Surrogate-model predictions

germanium, vanadium interstitial defect next to Bi on a lattice site; surrogate HSE06; binding energy (positive if they attract) (Bi_Ge(+1) + vanadium_i(0) → Bi_Ge–vanadium_i(+1)): 0.23 eV
zinc-blende GaAs [F-43m], Te on As's site next to interstitial F; ML-predicted HSE06; binding energy (positive if they attract) (between neutral defects): 1.69 eV
4H-carborundum [P63mc], vacancy-P pair (V_C–P_Si); ML-HSE06; binding energy (positive if they attract) (Fermi level at the valence band's top): -0.62 eV
ferroelectric orthorhombic hafnium(IV) oxide, In-C pair (In_Hf–C_O); surrogate HSE06; binding energy (positive if they attract) (C_O(+6) + In_Hf(-1) → C_O–In_Hf(+5)): 1.55 eV
zinc-blende SiGe [F-43m], K-In pair (K_i–In_Si), an ordered alloy; surrogate HSE06; binding energy (positive if they attract) (In_Si(-1) + K_i(+1) → In_Si–K_i(0)): 0.46 eV
monoclinic gallium sesquioxide, gallium divacancy (V_Ga–V_Ga); estimated HSE06; binding energy (positive if they attract) (v_Ga(-3) + v_Ga(-3) → v_Ga–v_Ga(-6)): -1.83 eV
rutile TiO2 [P42/mnm], Si on Ti's site next to interstitial Mn; ML-predicted HSE06; binding energy (positive if they attract) (Si_Ti(0) + Mn_i(+2) → Si_Ti–Mn_i(+2)): 0.41 eV
elemental silicon, Be-vacancy pair (Be_i–V_Si); surrogate HSE06; binding energy (positive if they attract) (v_Si(0) + Be_i(+1) → v_Si–Be_i(+1)): 2.18 eV
beta-trisilicon tetranitride, Na-Zr pair (Na_i–Zr_Si); surrogate HSE06; binding energy (positive if they attract) (Zr_Si(0) + Na_i(+1) → Zr_Si–Na_i(+1)): 0.25 eV
wurtzite ZnO [P63mc], Nb on Zn's site next to interstitial Cr; surrogate HSE06; binding energy (positive if they attract) (Nb_Zn(+3) + Cr_i(+2) → Nb_Zn–Cr_i(+5)): -2.14 eV
zinc-blende GaSb [F-43m], S on Sb's site next to Zn on Ga's site; ML-HSE06; binding energy (positive if they attract) (S_Sb(+1) + Zn_Ga(-1) → S_Sb–Zn_Ga(0)): 0.51 eV
wurtzite AlN [P63mc], Ca on Al's site next to Nb on Al's site; estimated HSE06; binding energy (positive if they attract) (Ca_Al(-1) + Nb_Al(0) → Ca_Al–Nb_Al(-1)): 0.18 eV